Approximate values from a learned model for materials that may not exist (not calculations)

With ML-r²SCAN+rVV10, we obtain for C$_{30}$H$_{28}$Ni$_2$O$_{14}$Zr$_3$ (P$\bar{1}$, #2) an average electron effective mass of 12.5 m₀.

Calculations on a single Ga ↔ Y site swap in yttrium gallium oxide Y$_3$GaO$_6$ (Cmc2$_1$, #36) (charge: 0) with ML-r2SCAN yield a formation energy of a pair of neighbouring anti-site defects of 2.43 eV.

With ML-r²SCAN with HSE06 band edges, we obtain for H$_\text{i}$ in BN (F$\bar{4}$3m, #216) (remark: further charges may be stable) an acceptor ionization energy (0/-1) of 4.13 eV.

With ML-r²SCAN+rVV10, we obtain for a (011)-oriented surface of Ba$_2$Ge$_2$S$_5$ (Pnma, #62) an IP of 4.59 eV.

With ML-r²SCAN+U, we obtain for a (211)-oriented surface of PbCoSiO$_4$ (P4/mmm, #123) (from the bulk band edges) an IP of 6.21 eV.

With ML-r2SCAN, we obtain for a (10$\bar{1}$0)-oriented surface of intermetallic YMg$_2$Cu$_3$ (P6$_3$/mmc, #194) an E$_{surf}$ of 1.16 J m-2.

Calculations on a (110)-oriented surface of strontium yttrium vanadium oxide Sr$_8$YV$_3$O$_{16}$ (I4/m, #87) (from the bulk band edges) with ML-r²SCAN+U yield an IP of 2.71 eV.

Calculations on melt-quenched amorphous (Ta$_2$O$_5$)$_{0.429}$(WO$_3$)$_{0.571}$ with ML-r²SCAN+rVV10 (remark: a learned potential made the glass) yield a formation energy of -2.68 eV/atom.

Calculations on Ga(010) on Sb2O3(100) (valentinite structure) with ML-r²SCAN+rVV10 with HSE06 band edges yield an electron barrier height of 1.24 eV.

Calculations on the (10-1) surface of Ni2GeSiN4 (P21) with ML-r2SCAN yield an E$_{surf}$ of 1.70 J m-2.

Calculations on Ni on Cu's site in Cu2CdGeTe2S2 (C2) with ML-r²SCAN with HSE06 band edges (remark: further charges may be stable) yield a (+1/0) CTL above the VBM of 0.44 eV.

With ML-r²SCAN+rVV10 with HSE06 band edges, we obtain for the Cr (110)/MgO (001) interface an electron barrier height of 2.91 eV.